Compound	Symmetry	Theory	Estimated band gap [eV]
C4H6NiS6	Pmn21	ML-HSE06	1.97
CaAc2PoN2O11	P-31m	ML-HSE06	3.64
ZnPbO3	R-3	ML-GW (G0W0 from r2SCAN)	1.40
CsNaCeF6	P-31c	ML-HSE06	5.45
Ca2YNp2Sc2Sn	R3m	ML-HSE06	0.00
SiSeF8	F-43m	ML-HSE06	7.05
SbV3O8	Cm	ML-HSE06	1.72
LiAs3O8	P2/c	ML-HSE06	3.23
Sc2GeTe4	Fd-3m	ML-DD-RSH-CAM with spin-orbit coupling	0.72
HfTeO5	C2/c	ML-HSE06	3.88
RaGa2Po4	P4_3	ML-HSE06	0.83
YMgP2	P2_1/c	ML-HSE06	0.61
La2P4O13	C2/c	ML-HSE06	7.49
FrAgZnTe2	I-4m2	ML-HSE06	1.72
Ca2BeGeTe4	I-4	ML-HSE06	1.62
CaYCu2O4	I4/mmm	ML-HSE06	0.06